These calculated values have been blurred a little, so none is exact.

If you need the valence band offset (Al0.25Ga0.75As less GaAs) for the Al0.25Ga0.75As/GaAs(001) heterojunction, approximate r2SCAN gives -0.2 eV.
Result for interstitial copper (Cu_i) in diamond cubic Si, approximate HSE06 level, transition level below conduction band (+1/0): about -0.08 eV.
The predicted work of separation for Fd-3m LiZn(111) on Cm AlGa3N4(010) [wurtzite (11-20)] (remark: this method failed a lab check: work of separation), using approximate r²SCAN+rVV10, is about 1.53 J/m².
The approximate r²SCAN (Ansatz, relaxing) data give the segregation energy per defect for a Σ5(310) grain boundary in Cu with C in hole 1 and S for its tight atom as about -0.8 eV.
Turning to an aluminum–lanthanum defect pair (Al_Hf–La_Hf) in monoclinic HfO2 (P21/c) (remark: the host may rearrange around Al_Hf–La_Hf(0)), the approximate HSE06 metastable transition level below conduction band (0/-1) amounts to about 4.17 eV.
Q: What is the approximate HSE06 binding energy (positive if they attract) (Al_Si(0) + F_i(+1) → Al_Si–F_i(+1)) for Al on Si's site next to interstitial F in α-quartz SiO2 (P3221) (remark: Al_Si–F_i can rearrange into a lower defect; F_i(+1) can rearrange into a lower defect; F_i can rearrange into a lower defect)? A: 1.0 eV.
